Predictions of a model fitted to DFT for known or invented materials (not simulated directly)

Compound	Space group	Functional	Plasma frequency [eV]
Sn2Fe12Ge5	R-3m	ML-DFT (r2SCAN)	2.87